Surrogate-model predictions

Q: What does ML-r2SCAN+rVV10 give for a CuAl2(110) [I4/mcm]/ZnTe(111)B [F-43m] junction (remark: this method failed a lab check: work of separation)?
A: The work of separation is 0.9 J/m².

Task: estimate the ML-r2SCAN+rVV10 result for a Cu(100) [Fm-3m]/InP(100) [F-43m] junction (remark: this method failed a lab check: work of separation).
Answer: work of separation 2.6 J/m²

Q: What does ML-r2SCAN+rVV10 give for an InTe(100) [Fm-3m]/YF3(010) [Pnma] junction (remark: this method failed a lab check: work of separation)?
A: The work of separation is 0.3 J/m².

Q: What does ML-r2SCAN+rVV10 give for Pnma NiSi(001) on Pnna GeAsSe(001) (remark: this method failed a lab check: work of separation)?
A: The work of separation is 0.9 J/m².

Q: What does ML-r2SCAN+rVV10 give for a BaF2(111) [Fm-3m]/PbTi3O7(001) [P2_1/m] junction?
A: The work of separation is 1 J/m².

Task: estimate the ML-r2SCAN+rVV10 result for Mg(0001) on LaPO4(010) (monazite structure) (remark: this method failed a lab check: a work of adhesion's change between two substrates).
Answer: work of separation 0.5 J/m²

Q: What does ML-r2SCAN+rVV10 give for R-3c Ti2O3(0001) on Fd-3m LaNi2(111)?
A: The work of separation is 3 J/m².

Q: What does ML-r2SCAN+rVV10 give for the Tl(0001)/K-terminated KMgF3(001) interface (remark: this method failed a lab check: a work of adhesion's change between two substrates)?
A: The work of separation is 0.2 J/m².